Calculated results with some random noise added

approximate HSE06 gives F on O's site next to interstitial O in cubic Y2O3 (Ia-3) (remark: the host may rearrange around F_O–O_i(+1); F_O–O_i(-1) has rearranged away from the named sites) a transition level above valence band (+1/-1) of 1.16 eV.
approximate HSE06 gives C on O's site next to Y on Hf's site in HfO2 (Pca21) (remark: the host may rearrange around C_O–Y_Hf(+3); the host may rearrange around C_O(+4)) a binding energy (positive if they attract) (C_O(+4) + Y_Hf(-1) → C_O–Y_Hf(+3)) of 0.48 eV.
approximate HSE06 predicts that the Sc_Si-S_C complex in 4H-SiC has a binding energy (positive if they attract) (Fermi level at the valence band's top) of 0.97 eV.
approximate HSE06 predicts that the P_Ge-C_Ge complex in diamond-cubic Ge (Fd-3m, No. 227) has a transition level below conduction band (0/-1) of -0.11 eV.
approximate HSE06 predicts that Y on Al's site next to a vacancy of Al in wurtzite AlN (P63mc) (remark: Y_Al–v_Al can rearrange into a lower defect; v_Al can rearrange into a lower defect) has a binding energy (positive if they attract) (Y_Al(0) + v_Al(-2) → Y_Al–v_Al(-2)) of 0.79 eV.
approximate HSE06 gives La on Zr's site next to Si on Hf's site in HfZrO4 (Pc) (an ordered alloy) a binding energy (positive if they attract) (La_Zr(-1) + Si_Hf(0) → La_Zr–Si_Hf(-1)) of 1 eV.
approximate r2SCAN predicts that diffusion of Mo-site Zn via Mo vacancies in bcc Mo has a migration barrier (in all three dimensions) of 1.62 eV.
approximate r2SCAN gives Sc migration by the vacancy mechanism in Al2O3 (R-3c) (corundum, on Al's site, paired with a vacancy of Al, charge -3) a migration barrier (in all three dimensions) of 2.71 eV.
approximate HSE06 predicts that the C_O-C_O complex in low quartz (SiO2) (remark: C_O–C_O(-2) has rearranged away from the named sites; C_O–C_O(-4) may not be converged) has a transition level above valence band (-2/-4) of 7.7 eV.
approximate HSE06 predicts that the V_Be-Li_Be complex in wurtzite BeO (P63mc, No. 186) (remark: Li_Be–v_Be(+2) can rearrange into a lower defect; the host may rearrange around Li_Be–v_Be(+2); Li_Be–v_Be can rearrange into a lower defect) has a binding energy (positive if they attract) (Li_Be(+1) + v_Be(+1) → Li_Be–v_Be(+2)) of 0.36 eV.
approximate HSE06 gives Cl_i migration in ordered zinc-blende GaInAs2 (1- charge state) (remark: The lowest form's or the saddle's largest moves, in the smaller cell and then in HSE06, add up to over 0.8 Å, so HSE06's value is less sure) a migration barrier (within the (0 0 1) plane) of 0.07 eV.
approximate HSE06 gives the point defect V_La in hexagonal La2O3 (remark: the host may rearrange around v_La(-1)) a transition level above valence band (-1/-3) of 1.72 eV.
approximate r2SCAN gives Zr migration by the vacancy mechanism in Sc2O3 (Ia-3) (bixbyite, on Sc's site, paired with a vacancy of Sc, charge -2) a migration barrier (in all three dimensions) of 3.24 eV.
approximate HSE06 predicts that the Zn_Si-Bi_Si complex in diamond cubic Si (Fd-3m, No. 227) has a binding energy (positive if they attract) (between neutral defects) of 1.85 eV.
approximate HSE06 gives the N_O-La_Zr complex in monoclinic ZrO2 (P21/c, No. 14) (remark: the host may rearrange around La_Zr–N_O(+5); La_Zr–N_O(+5) may not be converged) a binding energy (positive if they attract) (La_Zr(0) + N_O(+5) → La_Zr–N_O(+5)) of 1.92 eV.
approximate HSE06 predicts that the point defect Si_B in h-BN has a transition level above valence band (0/-1) of 4.58 eV.